Values estimated by a neural network for materials that may not exist (not first-principles results):

Calculations on a (001)-oriented O21S6Sb2 surface (P-1) (from the bulk band edges) with ML-r2SCAN+rVV10 yield a VBM depth below vacuum of 9.14 eV.
Calculations on As2F30Na6Ni3Sr (P2_1) with ML-HSE06 yield an estimated energy band gap of 2.91 eV.
Calculations on C2NbY (P6_3/mmc) with ML-r2SCAN, quasi-harmonic to first order yield a r²SCAN orientation-averaged coefficient of linear thermal expansion at 300 K of 6.9 ppm/K.
With ML-r2SCAN+rVV10 with HSE06 band edges, we obtain for ScSi(010) [Cmcm] on HfO2(101) [P4_2/nmc] (remark: this method failed a lab check) an electron Schottky barrier of 1.53 eV.
Calculations on monolayer ZrSe2 on CuZn(110) with ML-r2SCAN+rVV10 with HSE06 band edges (remark: this method failed a lab check) yield an electron Schottky barrier of 0.24 eV.
With ML-HSE06 + SOC, we obtain for the junction between In0.3125Al0.6875As0.375Sb0.625 and Zn0.5625Cd0.4375S0.3125Se0.6875 on a (001) InP substrate (remark: this method failed a lab check) an E_v(In0.3125Al0.6875As0.375Sb0.625) - E_v(Zn0.5625Cd0.4375S0.3125Se0.6875) of 1.38 eV.
Calculations on C13H21NaB4 (Pnma) with ML-HSE06 yield an estimated energy band gap of 5.29 eV.
With ML-r2SCAN, we obtain for a (100)-oriented BaGa2Ru4 surface (Cmmm) an E_vac − E_F of 3.44 eV.
With ML-r2SCAN, we obtain for Rb2Ba2OTe2 (I4/mmm) (temperature: 300) an isotropic average of the lattice thermal conductivity tensor at 300 K without isotopic disorder (phonon Boltzmann equation, r2SCAN meta-GGA) of 1.24 W/(m K).
Calculations on the junction between SiGe (Ge content 87.5%) and Hg0.0625Zn0.5625Cd0.375Se0.9375Te0.0625 on a (110) Ge substrate with ML-HSE06 + SOC (remark: this method failed a lab check) yield an E_v(Si0.125Ge0.875) - E_v(Hg0.0625Zn0.5625Cd0.375Se0.9375Te0.0625) of 1.05 eV.
With ML-r2SCAN, we obtain for a Ti5Sn3/c-BN(110) Schottky junction an interfacial energy of 2.52 J/m2.
Calculations on AlO10TaW2 (I422) with ML-r2SCAN yield an estimated energy band gap of 2.92 eV.
With ML-r2SCAN+rVV10 with HSE06 band edges, we obtain for Fe(110) on a BaO(110) substrate an electron Schottky barrier of 0.14 eV.
With ML-r2SCAN+rVV10, we obtain for a film of PtF4(100) [Fdd2] on Al2O3(01-12) [R-3c] (remark: this method failed a lab check) a work of separation W_sep of 1.45 J/m2.
With ML-r2SCAN with HSE06 band edges, we obtain for an arsenic antisite on the silicon site in As8GeRb4Si (Pm) (remark: further charges may be stable) a (+/0) donor level above the valence band of 0.71 eV.
With ML-r2SCAN+rVV10, we obtain for the Rh(110)/monolayer ZrNCl junction an unrelaxed work of separation W_sep of 0.72 J/m2.
With ML-r2SCAN+rVV10 with HSE06 band edges, we obtain for Pm-3m SrTiO3(100) on Fm-3m SrF2(111) an E_v(SrTiO3) - E_v(SrF2) of 3.03 eV.
Calculations on Hg4Pt (Im-3m) with ML-r2SCAN yield a modulus of rigidity (G) of 28.0 GPa.
With ML-r2SCAN+rVV10, we obtain for Fm-3m Pt(111) on P312 SrGeTeO6(0001) (remark: this method failed a lab check) a work of separation W_sep of 0.49 J/m2.
Calculations on the junction between PbTiO3 and LaSc0.5In0.5O3 on a (001) Ba0.5Sr0.5ZrO3 substrate with an ML model of a dielectric-dependent hybrid + SOC (remark: this method failed a lab check) yield an E_v(PbTiO3) - E_v(LaSc0.5In0.5O3) of 1.05 eV.
With ML-r2SCAN+D4, we obtain for a (201)-oriented SbScSe3 surface (Pnma) a surface energy γ of 0.29 J/m2.
With ML-HSE06 + SOC, we obtain for Al0.375Ga0.625Sb/AlAs0.3125Sb0.6875 on GaSb(001) (remark: this method failed a lab check) an E_v(Al0.375Ga0.625Sb) - E_v(AlAs0.3125Sb0.6875) of 0.39 eV.
With ML-HSE06, we obtain for BBaO5Ru (C2/c) an estimated energy band gap of 1.82 eV.
Calculations on Gd3InIr3Ni2Ta (I4/mmm) with ML-r2SCAN yield an estimated energy band gap of 0.00 eV.
With ML-r2SCAN, we obtain for O8PdS2 (C2/m) a high-frequency dielectric constant of 4.06.
With ML-r2SCAN+U, we obtain for LaCdO3 (P21/c) an α_V/3 at 300 K of 9.5 ppm/K.
Calculations on a (110)-oriented F6Sr2Zn surface (Cmce) (from the bulk band edges) with ML-r2SCAN yield a VBM depth below vacuum of 7.12 eV.
With ML-r2SCAN+rVV10, we obtain for P-3m1 Ho2O2Se(01-11) on R-3 Zn2SiO4(21-31) (remark: this method failed a lab check) a work of separation W_sep of 1.33 J/m2.
Calculations on Zr6As2O (C2/m) with ML-r2SCAN yield a modulus of rigidity (G) of 72 GPa.
With ML-r2SCAN+rVV10, we obtain for Cs2Mg24Te25 (I-4m2) (remark: without LO-TO splitting) a top zone-centre optical mode of 333 cm-1.
Calculations on a (331)-oriented Hf2IrTc surface (Fm-3m) with ML-r2SCAN yield a surface energy γ of 2.83 J/m2.
With ML-r2SCAN+rVV10, we obtain for Ibam SiS2(100) on Fm-3m Cu(111), fit 2 (remark: this method failed a lab check) a work of separation W_sep of 0.68 J/m2.